According to ML-r2SCAN+rVV10, non-crystalline Si–O–H (82 at.% Si, 4 at.% O and 14 at.% H, density 2.153 g/cm³) (remark: a learned potential made the glass) has an energy of formation of 0.1 eV per atom.
At the ML-r2SCAN+rVV10 level, Ge and Te on each other's sites in Ge4Te3S (space group R3m) (charge: 0) shows an antisite pair formation energy (nearby sites) of 1.1 eV.
According to ML-r2SCAN with HSE06 band edges, PtSb on diamond(111) (remark: this method failed a lab check) has an n-SBH of 4.2 eV.
According to ML-DFT-r2SCAN, Te at infinite dilution in iridium (Ir) (space group No. 229) has an enthalpy of solution from the pure element of 2.5 eV.
At the ML-r2SCAN+rVV10 level, amorphous Si42Zn29Al19P10 oxide (remark: a learned potential made the glass) shows a modulus of elasticity in tension of 72 GPa.
According to ML-DFT-r2SCAN, the Rb3V12Cr6O46 (11-22) surface (space group No. 189) has an E_surf of 0.4 J/m2.
At the ML-DFT-r2SCAN level, Tl2CrCu12S10 (space group No. 7) shows a modulus of elasticity in shear of 19 GPa.
At the ML-DFT-r2SCAN level, Fr3AcAg3H9 (space group No. 9) shows a bulk modulus B_0 of 19 GPa.
According to ML-DFT-r2SCAN, ZrNiRh4 (space group No. 216) has a modulus of elasticity in shear of 97 GPa.
According to ML-DFT-r2SCAN, LaRh2GaSi (space group No. 129) has an estimated band gap of 0.0 eV.
At the ML-DFT-r2SCAN level, Mg12In2Co3Ag4Au3 (space group No. 99) shows an estimated band gap of 0.0 eV.
According to ML-DFT-r2SCAN, LaSrNi4 (space group No. 65) has an E_form of -0.1 eV per atom.